Predictions of a model fitted to DFT for real and hypothetical materials (not simulated directly):

According to ML-r2SCAN meta-GGA, Ge and W on each other's sites in WGe2 (I4/mmm) (charge: 0) has a close anti-site pair energy of 4.27 eV.

According to ML-r2SCAN meta-GGA, a FeCa/a-ZrO2 gate stack, with 4.5 O/nm² at the interface (remark: a learned potential made the glass) has a work of adhesion Wad for rigid separation of 3.20 J/m2.

At the ML-r2SCAN meta-GGA level, Ir2TiMg2 (Cmmm, orthorhombic) shows an ωp of 4.06 eV.

At the ML-r2SCAN meta-GGA level, a TaSn/a-Al2O3 gate stack (remark: a learned potential made the glass) shows a work of adhesion Wad for rigid separation of 0.43 J/m2.

At the ML-r²SCAN+rVV10 level, Na2ThBr6 (Pnnm) shows an average electron effective mass of 33 m_e.

According to ML-r²SCANh, a neutral missing Se atom (VSe) in InZn2LiSe4 (I-42m, tetragonal) (Se-rich) has an E_f of 2.94 eV.

According to ML-r²SCAN+rVV10, Cs8RbLi3In12Te24 (R3m) (temperature: 300) has an isotopically pure average lattice thermal conductivity at 300 K (r2SCAN, BTE) of 0.306 W/mK.

According to ML-r2SCAN meta-GGA, ordered GaSb0.125P0.875 (F-43m, cubic) has a rigidity modulus of 54 GPa.

According to ML-r²SCAN+rVV10 with HSE06 band edges, Sb substituting for Se (SbSe) in indium monoselenide (InSe) (P6_3/mmc, hexagonal) (in the growth that favours it most) (remark: further charges may be stable) has a midgap formation energy of 1.00 eV.

At the ML-r2SCAN meta-GGA level, GaMg2PN4 (P3, trigonal) shows a bulk modulus K of 172 GPa.

At the ML-r2SCAN meta-GGA level, amorphous Fe49Pt35B16 (remark: a learned potential made the glass) shows a ΔE_form of -0.13 eV/atom.

According to ML-r2SCAN meta-GGA, the (10-10) surface of Zr2FeN (P63/mmc) has a r²SCAN adsorption energy of F of -2.73 eV.

At the ML-r²SCAN+rVV10 level, La(001) on Y2SiO5(001) (X2 oxyorthosilicate structure) (remark: this method failed a lab check) shows a reversible work per unit area to separate the interface into two free surfaces of 1.36 J/m2.

At the ML-r2SCAN meta-GGA level, a (1 0 1)-oriented surface of RhScSrS4 (P2_1/c, monoclinic) shows a surface energy per unit area of 0.71 J/m2.

At the ML-r2SCAN meta-GGA level, Al2SrGeO6 (C2/m, monoclinic) shows an εs of 9.0.

According to ML-r²SCAN+rVV10, MoGaMg4SrO9 (P2, monoclinic) has a bulk modulus K of 150 GPa.